Read every value below as a machine-learned estimate of what the stated method would give, not as a calculation or measurement. Some random noise has been added.

Applied to the indium-on-Si substitution at an interface site in the LaC2/Si(100) stack (remark: an idealized interface), ML-predicted DFT-r2SCAN gives the minimum segregation energy (interface minus semiconductor interior, at the most favourable site) as -0.94 eV.
Note on the boron-on-Si substitution located at the SiGe(110)/SrSi boundary (remark: an idealized interface): bulk-to-interface transfer energy (dopant energy at the best interface site minus that in the semiconductor) with ML-predicted DFT-r2SCAN is -0.7 eV.
For the S_i defect at the boundary between SiGe(110) and a film of Gd3Si5 (remark: an idealized interface), the energy of segregation (dopant at the optimal interface site minus dopant in the semiconductor) expected from ML-predicted DFT-r2SCAN is -4.70 eV.
For interstitial niobium where PdCoO2 meets Si(111) (remark: an idealized interface), the interfacial segregation energy (energy at the preferred interface site, taking the semiconductor interior as zero) at the ML-predicted DFT-r2SCAN level of theory is -0.7 eV.
Note that the ML-predicted DFT-r2SCAN interface segregation energy (lowest-energy interface site minus semiconductor bulk site) for the Au (fcc)/Si(110) heterointerface hosting phosphorus at a site normally held by Si (remark: an idealized interface) is about -0.8 eV.
For the Zn_i defect at the Y/Si(110) interface (remark: an idealized interface), the segregation energy (best interface site versus semiconductor bulk, negative values favour pile-up) at the ML-predicted DFT-r2SCAN level of theory is about -3.01 eV.
What does ML-predicted DFT-r2SCAN give for the interface segregation energy (lowest-energy interface site minus semiconductor bulk site) of indium on a host lattice site where Ir (fcc) meets Si(110) (remark: an idealized interface)? -1.8 eV.
Entry for sulfur on a host lattice site placed at the CaGe (CrB type)-on-Si(110) interface (remark: an idealized interface): ML-predicted DFT-r2SCAN segregation energy (best interface site versus semiconductor bulk, negative values favour pile-up) = -2.7 eV.
For the minimum segregation energy (interface minus semiconductor interior, at the most favourable site) for a single zinc interstitial at the boundary between Ge(100) and a film of NiSi (remark: an idealized interface), the ML-predicted DFT-r2SCAN value is about -1.9 eV.
Within the ML-predicted DFT-r2SCAN approximation, the dopant segregation energy (positive if the dopant prefers the semiconductor interior to every interface site) for one sulfur atom in place of a host Si atom at the Si(111) face beneath a layer of Au (fcc) (remark: an idealized interface) takes the value -2.1 eV.
If ML-predicted DFT-r2SCAN is used for iron at an interstitial site at the buried interface of Mo3Si-covered Si(111) (remark: an idealized interface), the resulting best-site segregation energy (interface minus semiconductor interior) is -1.4 eV.
ML-predicted DFT-r2SCAN puts the segregation energy (best interface site versus semiconductor bulk, negative values favour pile-up) for carbon at an interstitial site sitting between the Zr0.9Y0.1O1.95 film and the Si(100) surface (remark: an idealized interface; a learned potential made the glass) at -1.1 eV.
With the ML-predicted DFT-r2SCAN functional, the segregation energy for the Ta0.7La0.3O2.2/Si(100) heterointerface hosting a single bismuth atom replacing Si (remark: an idealized interface; a learned potential made the glass) works out to -0.4 eV.
